Surrogate-model predictions

ZnS(110) (F-43m)/Li2AgSb(110) (F-43m); ML-predicted r²SCAN+rVV10; work of separation: 0.62 J/m²
Nb3Te(111) (Pm-3n)/Si(111) (Fd-3m); ML-predicted r²SCAN+rVV10 (remark: this method failed a lab check: work of separation); work of separation: 3.73 J/m²
PtGe2(101) (Pnnm)/Y4C5(010) (Pbam); ML-predicted r²SCAN+rVV10; work of separation: 2.48 J/m²
Zr2Se(100) (Pnnm)/Ba2HfS4(110) (I4/mmm); ML-predicted r²SCAN+rVV10 (remark: this method failed a lab check: work of separation); work of separation: 0.95 J/m²
BaAl2O4(0001) (P6322)/ZnGeO3(0001) (R-3); ML-predicted r²SCAN+rVV10; work of separation: 2.59 J/m²
Sb(0001) (R-3m)/Rb2P3(111) (Fmmm); ML-predicted r²SCAN+rVV10 (remark: this method failed a lab check: work of separation); work of separation: 0.38 J/m²
LaSb(100) (Fm-3m)/BP(111)B (F-43m); ML-predicted r²SCAN+rVV10 (remark: this method failed a lab check: work of separation); work of separation: 1.18 J/m²
NdMg2(111) (Fd-3m)/YGa2(0001) (P6/mmm); ML-predicted r²SCAN+rVV10; work of separation: 2.31 J/m²
Al(001) on a W-terminated W2B(001) (CuAl2 type) substrate; ML-predicted r²SCAN+rVV10 (remark: this method has passed no lab check, and failed one on pairs that react); work of separation: 4.45 J/m²
Ce(001) on OsB2(210) (ruthenium diboride structure); ML-predicted r²SCAN+rVV10 (remark: this method has passed no lab check, and failed one on pairs that react); work of separation: 3.8 J/m²
Rh(001) on CaO(001) (rock salt structure); ML-predicted r²SCAN+rVV10 (remark: this method failed a lab check: a work of adhesion's change between two substrates); work of separation: 1.22 J/m²
YGe(001) (Cmcm)/MgGeN2(100) (Pna21); ML-predicted r²SCAN+rVV10 (remark: this method failed a lab check: work of separation); work of separation: 2.36 J/m²